HgAgK<sub>3</sub>Sb<sub>2</sub> (space group Pc), at T = 300 K by ML-r2SCAN → isotopically pure lattice thermal conductivity 0.54 W m-1 K-1
(21-1) Na<sub>2</sub>CuV<sub>2</sub>O<sub>4</sub>F<sub>6</sub>·2H<sub>2</sub>O surface (space group P2<sub>1</sub>/c), from the bulk band edges by ML-r2SCAN → ionization potential 6.57 eV
C<sub>4</sub>H<sub>8</sub>Cl<sub>3</sub>NO (space group Cc) by ML-r2SCAN+rVV10 → hole effective mass 10.4 m_e
BaB<sub>2</sub>ZnO<sub>5</sub> (space group I4/mcm) by ML-r2SCAN, quasi-harmonic to first order → r2SCAN-calculated average linear thermal expansivity at T = 300 K 9.7 ppm/°C
La solute in W at 650 K by ML-r2SCAN → ΔG<sub>seg</sub> (bulk → GB) -2.70 eV
Hg<sub>3</sub>Zn<sub>4</sub>Sr<sub>8</sub>Se<sub>15</sub> (space group I-4m2), temperature: 300 by ML-r2SCAN → isotopically pure average lattice thermal conductivity at 300 K (r2SCAN, BTE) 0.62 W m-1 K-1
In<sub>2</sub>CdGeAs<sub>4</sub> (space group I-42m), indium-site tin (SnIn), under the most favorable growth conditions for the defect by ML-r2SCAN+rVV10 with HSE06 band edges (remark: further charges may be stable) → formation energy with the Fermi level at midgap -0.13 eV
amorphous SiO<sub>2</sub>/HfO<sub>2</sub> stack with an oxide layer whose cations are 75% promethium and 25% gallium by ML-r2SCAN (remark: a learned potential made the glass; this method failed a lab check; the HfO2 is largely crystalline) → V<sub>t</sub> shift -0.436 V
hexagonal close-packed Mo, manganese dissolved at low concentration by ML-r2SCAN → solution energy relative to the elemental solute 0.28 eV
Al<sub>0.75</sub>Ga<sub>0.25</sub>As<sub>0.1875</sub>Sb<sub>0.8125</sub>/AlSb heterojunction on a (110) InAs substrate by ML-HSE06 with spin–orbit coupling (remark: this method failed a lab check) → valence-band edge of Al<sub>0.75</sub>Ga<sub>0.25</sub>As<sub>0.1875</sub>Sb<sub>0.8125</sub> above that of AlSb -0.02 eV
In<sub>x</sub>Ga<sub>1−x</sub>Sb (x = 0.125)/Al<sub>x</sub>Ga<sub>1−x</sub>Sb (x = 0.6875) heterojunction on a (110) GaSb substrate by ML-HSE06 with spin–orbit coupling (remark: this method failed a lab check) → valence-band edge of In<sub>0.125</sub>Ga<sub>0.875</sub>Sb above that of Al<sub>0.6875</sub>Ga<sub>0.3125</sub>Sb 0.34 eV
Ba<sub>5</sub>Te<sub>3</sub> (space group P4/nmm) by ML-r2SCAN+rVV10 → G 12.9 GPa
ScRbS<sub>2</sub> (space group P6<sub>3</sub>/mmc) by ML-r2SCAN → incompressibility 52 GPa
MnP2Se6 (space group C2) by ML-r2SCAN+rVV10 → electron band mass 1.42 m_e
Au (space group Fm-3m), antimony dissolved at low concentration by ML-r2SCAN → solution energy relative to the elemental solute 0.60 eV
glassy Ge<sub>9</sub>Sb<sub>62</sub>Te<sub>9</sub>Se<sub>20</sub> by ML-r2SCAN with HSE06's shift (remark: a learned potential made the glass; this method failed a lab check) → estimated optical band gap E<sub>g</sub> from the Tauc plot 0.30 eV